Machine-learning estimates, not calculations

α-aluminum(III) oxide (R-3c), defect pair of substitutional Be on the Al site and vanadium in an interstitial position by surrogate HSE06 -> binding energy (positive if bound) for E_F at the CBM 0.29 eV
C-type scandium sesquioxide, defect pair of substitutional N on the O site and substitutional S on the O site by estimated HSE06 -> binding energy (positive if bound) for N_{O}′ + S_{O}× ⇌ (N_{O}–S_{O})′ 0.08 eV
CuAu-I ordered InGaAs2 (P-4m2), defect pair of substitutional C on the As site and substitutional Fe on the Ga site, ordered alloy phase by estimated HSE06 -> binding energy (positive if bound) for neutral defects 0.11 eV
indium gallium zinc oxide (InGaZnO4) (P2/m), defect pair of substitutional Sn on the Ga site and Li in an interstitial position, ordered alloy phase by ML-estimated HSE06 -> binding energy (positive if bound) for neutral defects -0.34 eV
alpha-quartz silicon(IV) oxide, defect pair of substitutional S on the O site and a Si interstitial by ML-predicted HSE06 -> binding energy (positive if bound) for S_{O}× + Si_{i}′ ⇌ (S_{O}–Si_{i})′ 0.84 eV
bixbyite diindium trioxide (Ia-3), defect pair of substitutional As on the O site and substitutional Si on the In site by estimated HSE06 -> binding energy (positive if bound) for neutral defects 1.99 eV
zinc-blende boron monoarsenide, defect pair of substitutional N on the As site and substitutional Zn on the B site by ML-HSE06 -> binding energy (positive if bound) for neutral defects 1.1 eV
zinc telluride (ZnTe) (F-43m), defect pair of C in an interstitial position and O in an interstitial position by ML-predicted HSE06 -> binding energy (positive if bound) for C_{i}′ + O_{i}× ⇌ (C_{i}–O_{i})′ 0.56 eV
magnesium monoxide (MgO) (Fm-3m), defect pair of substitutional F on the O site and substitutional Sr on the Mg site by ML-predicted HSE06 -> binding energy (positive if bound) for E_F at midgap 0.18 eV
hexagonal gallium mononitride, defect pair of a vacancy on the N sublattice and Li in an interstitial position by ML-HSE06 -> binding energy (positive if bound) for V_{N}× + Li_{i}• ⇌ (V_{N}–Li_{i})• 0.51 eV
4H-carborundum (P6_3mc), defect pair of a C antisite on the Si site and Ni in an interstitial position by surrogate HSE06 -> binding energy (positive if bound) for E_F at the VBM 1.08 eV
beta-trisilicon tetranitride (P6_3/m), defect pair of substitutional Sr on the Si site and Mn in an interstitial position by ML-estimated HSE06 -> binding energy (positive if bound) for Sr_{Si}× + Mn_{i}•• ⇌ (Sr_{Si}–Mn_{i})•• 2.12 eV